The (010) surface of Sb6O13 (Cm) was studied in ML-r2SCAN+rVV10, where its ionization energy equals 6.40 eV.

Within ML-r2SCAN+rVV10, orthorhombic Cs₂BeHfTe₄(111) surface (Fddd) is found to have an ionization energy of 4.28 eV.

rhombohedral CaBi₂O₄(0001) surface (R3m) was studied in ML-r2SCAN, where its ionization energy equals 4.41 eV.

The (001) surface of LiMn2TlIBr5 (P21) was studied in ML-r2SCAN, where its ionization energy equals 6.32 eV.

orthorhombic K₂SbF₅(010) surface (Cmcm) was studied in ML-r2SCAN, where its ionization energy equals 5.92 eV.

orthorhombic ordered ZnTe₀.₇₅Se₀.₂₅(001) surface (Pmm2) was studied in ML-r2SCAN+rVV10, where its ionization energy equals 5.44 eV.

Within ML-r2SCAN, triclinic Hf₆Ti₃ZnSb₁₀Ir₂Rh₆(12̄0) surface (P1) is found to have an ionization energy of 4.29 eV.

monoclinic C₁₁H₁₄O₂S(111) surface (P2₁) was studied in ML-r2SCAN+rVV10, where its ionization energy equals 5.43 eV.

orthorhombic As₃N₅(010) surface (Pna2₁) was studied in ML-r2SCAN, where its ionization energy equals 6.00 eV.

tetragonal CsZnAlP₂(001) surface (I4̄m2) was studied in ML-r2SCAN+rVV10, where its ionization energy equals 1.29 eV.

Within ML-r2SCAN, trigonal CsAcMo₂O₈(101̄1) surface (P3̄m1) is found to have an ionization energy of 6.95 eV.

monoclinic ZnTa₂O₆(001) surface (C2) was studied in ML-r2SCAN+rVV10, where its ionization energy equals 7.51 eV.